BeRbFrF4 (P21/m, No. 11); ML-r2SCAN meta-GGA; atomic volume: 18.6 Å³ per atom